Machine-learning estimates, not calculations

compound; theory; remark; work of separation [J/m²]
NbTe₄(100) [P4/mcc]/SnO₂(100) [P4₂/mnm]; ML-estimated r2SCAN+rVV10; this method failed a lab check: work of separation; 0.46
TlBiS₂(0001) [R-3m]/NaBr(100) [Fm-3m]; ML-estimated r2SCAN+rVV10; -; 0.19
Ti(0001) on Ti-ended Ti2AlN(0001) (211 MAX structure); ML-estimated r2SCAN+rVV10; this method has passed no lab check, and failed one on pairs that react; 4.62
V(110) [Im-3m]/SrIn₂O₄(101) [Pnma]; ML-estimated r2SCAN+rVV10; this method failed a lab check: work of separation; 2.95
TbAs(100) [Fm-3m]/YRh₂(110) [Fd-3m]; ML-estimated r2SCAN+rVV10; -; 2.5
La(111) on HfO2(210) (polar orthorhombic hafnia structure); ML-estimated r2SCAN+rVV10; this method failed a lab check: a work of adhesion's change between two substrates; 1.83
HfB₂(11-20) [P6/mmm]/CaTi₂O₄(001) [Cmcm]; ML-estimated r2SCAN+rVV10; -; 2.37
Pd₁₆S₇(110) [I-43m]/YRh₂(110) [Fd-3m]; ML-estimated r2SCAN+rVV10; -; 3.44